Estimated by a model fitted to DFT

| Formula | Symmetry | System | Functional | Result |
|---|---|---|---|---|
| zincblende GaP | - | calcium diffusing interstitially, doubly positive | ML-DFT-r2SCAN | migration barrier 1.44 eV |
| monoclinic ordered Hf0.5Zr0.5O2 | No. 7 | boron-copper pair (B_Hf–Cu_Hf), ordered mixed crystal | ML-predicted DFT-HSE06 | pair binding energy (B_Hf^{•} + Cu_Hf^{×} -> (B_Hf–Cu_Hf)^{•}, isolated defects minus complex) 1.45 eV |